Estimated by a model fitted to DFT

I4/m Hf5Te4(110) on P63/mmc Li3P(0001) / ML-predicted r²SCAN+rVV10 (remark: this method failed a lab check: work of separation) / ideal work of separation (W_sep) 0.63 J m-2
cubic AlSb(111)B covered by tetragonal In(101) / ML-predicted r²SCAN+rVV10 (remark: this method failed a lab check: work of separation) / ideal work of separation (W_sep) 0.94 J m-2